Properties predicted by machine learning for materials that may not exist (not first-principles results).

We ran ML-DFT (PBEsol) on Ti3Co2Ga3 in P6_3/mcm and found that its states at Fermi level is 0.79 per eV per atom.
When Sr5Nb10Ga4Sn2Pb4 in P-1 is calculated with ML-r2SCAN meta-GGA, the states at Fermi level is 0.551 per eV per atom.
When Ca7Tl3N2 in Cmmm is calculated with ML-r2SCAN meta-GGA, the states at Fermi level is 0.429 per eV per atom.
When CaScSe2 in R-3m is calculated with ML-r2SCAN meta-GGA, the states at Fermi level is 0.469 per eV per atom.
When TiRhNi2Sb4 in P2/m is calculated with ML-r2SCAN+rVV10, the states at Fermi level is 0.544 per eV per atom.
When MgZn2Sb2 in P-3m1 is calculated with ML-r2SCAN+rVV10, the states at Fermi level is 0.121 per eV per atom.
We ran ML-r2SCAN meta-GGA on La12YAl3 in P4/mmm and found that its states at Fermi level is 1.27 per eV per atom.
When La5Y2SbTe12Pb10 in I4/mmm is calculated with ML-r2SCAN+rVV10, the states at Fermi level is 0.254 per eV per atom.
When LaCa2Ga2Al2 in R-3m is calculated with ML-r2SCAN meta-GGA, the states at Fermi level is 0.460 per eV per atom.
We ran ML-r2SCAN+rVV10 on Tl2Cu2Te5 in Cmcm and found that its states at Fermi level is 0.416 per eV per atom.
We ran ML-r2SCAN+rVV10 on Zn2HgBi in P4/mmm and found that its states at Fermi level is 0.347 per eV per atom.
When Ho2Fe2Ge2N in C2/m is calculated with ML-r2SCAN meta-GGA, the states at Fermi level is 0.360 per eV per atom.